Approximate values: calculated results with some random noise added.

Our approximate r²SCAN estimate of the change in the band offsets of AlAs relative to GaAs for interfacial As-site P in the AlAs/GaAs(001) heterostructure (1.56×10¹⁴ per cm²) is about 0.0 eV.
Note that the approximate r²SCAN+rVV10 with HSE06 band edges conduction band discontinuity ΔEc (positive if higher in WSeTe) for WSeTe/PdSe2 bilayer is about 0.59 eV.
With the approximate r²SCAN+rVV10 with HSE06 band edges functional, the conduction band discontinuity ΔEc (positive if higher in BaCu2O2) for tetragonal BaCu2O2 (100) deposited on rhombohedral Sb2Te3 (0001) works out to 1.95 eV.
For α-AlAsO4 (0001) with a cubic NdB6 (111) overlayer (remark: this method failed a lab check: a barrier's change between two metals on one substrate; 4f levels left out), approximate r²SCAN+rVV10 with HSE06 band edges gives the hole barrier height as 5.85 eV.
Going by approximate r²SCAN, the ΔE_seg (In0.25Ga0.75As bulk → interface) for a substitutional Mg impurity (Ga or In site) at the In0.25Ga0.75As/GaAs(001) interface (0.78×10¹⁴ per cm²) should be 0.1 eV.
Next is the (O_P–Te_P) defect complex in zinc-blende GaP (remark: the host may rearrange around O_P–Te_P(0)), where approximate r²SCAN puts the transition level ε(2+/0) measured from the VBM at 0.74 eV.
With exchange and correlation described by approximate r²SCAN, the vacancy formation energy (VFE) for vacancy-assisted diffusion of substitutional Ru on Cu sites in Cu (Fm-3m, fcc) is about 1.5 eV.
For the Cu (111)/CaF2 (110) (fluorite structure) interface, approximate r²SCAN+rVV10 with HSE06 band edges gives the electron barrier height as 4.7 eV.
Note on a-Co0.50Si0.50/Si (contact sample 2, dopant: As_Si, plane 2, site 1, NN: 4 Si): electron barrier height shift with approximate HSE06 + SOC is about -0.38 eV.
Checked the approximate HSE06 energy barrier for migration within the (0 0 1) plane for S migration by the vacancy mechanism in GaN (P63mc, wurtzite, on N's site, paired with a vacancy of N, charge +2) (remark: The guest and the vacancy have formal charges of one sign, so they may repel, and be kept together only by the definition) and got about 4.50 eV.
Approximate r²SCAN puts the E(impurity at interface) − E(impurity in bulk Si) for interstitial oxygen at the interface of Si0.5Ge0.5 grown on (110)-oriented silicon (1.19×10¹⁴ per cm²) (remark: the alloy is an ordered stand-in) at about -0.2 eV.
For olivine-type Ca2GeO4 (010) grown on TiO2 (112) (I41/amd), the approximate r²SCAN+rVV10 W_sep is about 1.11 J/m2.
